Predictions of a model fitted to DFT for possibly hypothetical materials (not first-principles results).

When K2V3O8 (P-1, No. 2) is calculated with ML-r2SCAN, the mean linear CTE at 300 K is 13.4 ×10⁻⁶ K⁻¹.